Machine-learning estimates, not calculations

| Crystal | Theory | Work of separation (WoS) [J/m2] |
|---|---|---|
| YCuS2(001) (Pnma)/CaF2(111) (Fm-3m) interface | estimated r2SCAN+rVV10 | 0.33 |
| Pmmn Cu3Al(021) on I4/mcm Zr2Ni(211) | estimated r2SCAN+rVV10 | 3.58 |